ML-r2SCAN+rVV10 gives a-Si₂₀.₃La₁₃.₉Ti₁.₄O₆₄.₃ (remark: a learned potential made the glass) a Young's modulus E of 74 GPa.
ML-r2SCAN+rVV10 gives a-Sr₅₂.₂O₃₉.₂N₈.₆ (remark: a learned potential made the glass) a Young's modulus E of 46.6 GPa.
ML-r2SCAN+rVV10 gives a-Si₂₉.₈B₅.₄Ta₁.₉Al₁.₁O₃₇.₁N₂₄.₇ (remark: a learned potential made the glass) a Young's modulus E of 123 GPa.
ML-r2SCAN meta-GGA gives amorphous FeNiNb alloy (atomic ratio Fe:Ni:Nb = 71:22:7) (remark: a learned potential made the glass; the modulus is about 15% above a fully relaxed glass's) a Young's modulus E of 144 GPa.
ML-r2SCAN+rVV10 gives a-Ti₁₄.₅La₁₂Hf₈.₈O₆₄.₇ (remark: a learned potential made the glass) a Young's modulus E of 107 GPa.
ML-r2SCAN+rVV10 gives a-SiAsTeSe (atomic ratio Si:As:Te:Se = 22:39:19:20) (remark: a learned potential made the glass) a Young's modulus E of 20.6 GPa.
ML-r2SCAN+rVV10 predicts that a-Si₂₀.₈In₇.₅B₇.₅O₆₄.₂ (remark: a learned potential made the glass) has a Young's modulus E of 59 GPa.
ML-r2SCAN+rVV10 gives amorphous Ga75Bi25 oxide (remark: a learned potential made the glass) a Young's modulus E of 80 GPa.
ML-r2SCAN meta-GGA gives amorphous Cr68Co16C16 (remark: a learned potential made the glass; the modulus is about 15% above a fully relaxed glass's) a Young's modulus E of 154 GPa.
ML-r2SCAN+rVV10 gives a-GeSiSe (atomic ratio Ge:Si:Se = 22:3:75) (remark: a learned potential made the glass) a Young's modulus E of 12.9 GPa.
ML-r2SCAN+rVV10 gives a-Al₁₉.₃La₁₁.₉Hf₇.₃O₆₁.₅ (remark: a learned potential made the glass) a Young's modulus E of 111 GPa.
ML-r2SCAN+rVV10 predicts that amorphous tin gallium aluminum oxide (Sn$_{0.52}$Ga$_{0.33}$Al$_{0.15}$O$_{1.76}$) (remark: a learned potential made the glass) has a Young's modulus E of 135 GPa.
ML-r2SCAN+rVV10 predicts that a-B₂₄.₂Si₈.₇Sr₆.₇O₆₀.₄ (remark: a learned potential made the glass) has a Young's modulus E of 46.1 GPa.
ML-r2SCAN+rVV10 predicts that a-Si₂₇.₇Al₉.₈Ba₅.₁O₂₁.₈N₃₅.₆ (remark: a learned potential made the glass) has a Young's modulus E of 144 GPa.
ML-r2SCAN+rVV10 gives amorphous B53Zn37Hf10 oxide (remark: a learned potential made the glass) a Young's modulus E of 75 GPa.
ML-r2SCAN meta-GGA predicts that amorphous FeTiP alloy (atomic ratio Fe:Ti:P = 59:11:30) (remark: a learned potential made the glass; the modulus is about 15% above a fully relaxed glass's) has a Young's modulus E of 153 GPa.
ML-r2SCAN meta-GGA gives amorphous TiZrLaSi alloy (atomic ratio Ti:Zr:La:Si = 37:31:19:13) (remark: a learned potential made the glass; the modulus is about 15% above a fully relaxed glass's) a Young's modulus E of 65 GPa.
ML-r2SCAN+rVV10 predicts that a-Ta₂₀.₈Al₇.₁Si₃.₁O₆₈.₉ (remark: a learned potential made the glass) has a Young's modulus E of 90 GPa.
ML-r2SCAN+rVV10 gives a-Zn₂₁.₇La₁₂.₉Y₉.₈O₅₅.₇ (remark: a learned potential made the glass) a Young's modulus E of 86 GPa.
ML-r2SCAN+rVV10 gives a-Zn₂₃.₇Ge₁₂.₃Ga₆.₃O₅₇.₇ (remark: a learned potential made the glass) a Young's modulus E of 85 GPa.
ML-r2SCAN+rVV10 predicts that amorphous Zn54In30Si16 oxide (remark: a learned potential made the glass) has a Young's modulus E of 93 GPa.
ML-r2SCAN+rVV10 gives amorphous Al59Ca41 oxynitride with 49% N (remark: a learned potential made the glass) a Young's modulus E of 125 GPa.
ML-r2SCAN+rVV10 predicts that amorphous Ti46Al36Ba18 oxide (remark: a learned potential made the glass) has a Young's modulus E of 93 GPa.
ML-r2SCAN+rVV10 predicts that amorphous In94B6 oxide (remark: a learned potential made the glass) has a Young's modulus E of 107 GPa.